Machine-learning estimates, not calculations

ferroelectric orthorhombic hafnium oxide, C–W defect pair (C_O–W_Hf)
functional: estimated HSE06
E_bind for C_O^- + W_Hf^+ → (C_O-W_Hf)^0 (> 0 is attractive): 2.78 eV